Compound	Symmetry	System	Functional	Depth of the defect's deepest level from the nearer band edge [eV]
Sn3SeS2	P212121	interstitial O	ML-r2SCAN+rVV10, against HSE06's band edges	0.360
hexagonal WN2	P6422, #181	vanadium substituting for tungsten	ML-r2SCAN, against HSE06's band edges	0.467
rhombohedral WIn6O12	R-3, #148	vanadium substituting for indium	ML-r2SCAN, against HSE06's band edges	1.42
ScTaO4	P2/c	Al on Sc's site	ML-r2SCAN, against HSE06's band edges	0.86
monoclinic La2SiO5	C2/c, #15	Co(Si)	ML-r2SCAN, against HSE06's band edges	2.46
trigonal PtO2	P-3m1, #164	Cr(Pt)	ML-r2SCAN+rVV10, against HSE06's band edges	1.16
hexagonal BaGe4O9	P-6c2, #188	Cs(Ba)	ML-r2SCAN, against HSE06's band edges	1.28
trigonal SiS2	P-3m1, #164	B(Si)	ML-r2SCAN+rVV10, against HSE06's band edges	0.82
BaBrCl	Pnma	interstitial Cs	ML-r2SCAN+rVV10, against HSE06's band edges	0.93
cubic ZnLi2Cl4	Fd-3m, #227	Na(i)	ML-r2SCAN, against HSE06's band edges	0.90
orthorhombic ZnCd2S3	Imm2, #44	Bi(S)	ML-r2SCAN, against HSE06's band edges	1.06
Sn3GeO8	Immm	interstitial H	ML-r2SCAN, against HSE06's band edges	0.206
triclinic Ti6BaO13	P-1, #2	Zn(Ti)	ML-r2SCAN, against HSE06's band edges	1.40
monoclinic SiO2	Cm, #8	O(i)	ML-r2SCAN, against HSE06's band edges	3.07
Cu2ZnIn2S5	Cm	Si on S's site	ML-r2SCAN, against HSE06's band edges	0.439
monoclinic B4C	Cm, #8	Ni(B)	ML-r2SCAN, against HSE06's band edges	1.72
tetragonal Ni2SiO4	P4322, #95	O(i)	ML-r2SCAN, against HSE06's band edges	1.88
BaTiO3	R3m	interstitial Br	ML-r2SCAN, against HSE06's band edges	1.68
monoclinic As4S4	P21/c, #14	Ge(As)	ML-r2SCAN+rVV10, against HSE06's band edges	0.98
InAl3Sb4	P-43m	Be on Al's site	ML-r2SCAN+rVV10, against HSE06's band edges	0.128
Ag2CdGeSe2S2	C2	H on S's site	ML-r2SCAN+rVV10, against HSE06's band edges	0.329
Mg2C	Fm-3m	interstitial Ni	ML-r2SCAN, against HSE06's band edges	0.409
Mg3SnSe	Pm-3m	interstitial Cl	ML-r2SCAN, against HSE06's band edges	0.163
monoclinic Sn3GeO5	P21, #4	Al(Ge)	ML-r2SCAN, against HSE06's band edges	0.320
orthorhombic TaAlO4	Pbcn, #60	Fe(Al)	ML-r2SCAN, against HSE06's band edges	1.58
HfTa2O7	Pnna	interstitial Li	ML-r2SCAN, against HSE06's band edges	0.379
orthorhombic CdZn3Se4	Pmn21, #31	O(i)	ML-r2SCAN, against HSE06's band edges	0.58
triclinic NbCuLi2O4	P1, #1	Ga(i)	ML-r2SCAN, against HSE06's band edges	1.23
rhombohedral Li7Rb14N6Cl3	R-3m, #166	Na(i)	ML-r2SCAN, against HSE06's band edges	0.272
CdBe4Te5	I-4m2	As on Te's site	ML-r2SCAN+rVV10, against HSE06's band edges	0.435